Estimates for ideal, clean interfaces

stannite-type Cu2CdSnTe4(001)/cubic RuTe2(110) interface by ML-r2SCAN+rVV10 → work of separation 0.6 J/m²